Machine-learning estimates, not calculations

Calculations on the interface between Ir(111) and ThO2(111) with ML-estimated r2SCAN+rVV10 (remark: this method failed a lab check: a work of adhesion's change between two substrates) yield an interface separation energy of 1.31 J/m^2.
With ML-estimated r2SCAN+rVV10, we obtain for CaTiO3(100) (Pnma) with a BaPd(010) (Cmcm) overlayer (remark: this method failed a lab check: work of separation) a work of separation per unit area of 0.85 J/m^2.
Calculations on TbMg(100) (Pm-3m) with a Fe3Al2Si4(010) (Cmcm) overlayer with ML-estimated r2SCAN+rVV10 yield a work of separation per unit area of 3.22 J/m^2.
With ML-estimated r2SCAN+rVV10, we obtain for CaMg2Sb2(10-11) (P-3m1) with a TiO2(100) (P42/mnm) overlayer a work of separation per unit area of 0.7 J/m^2.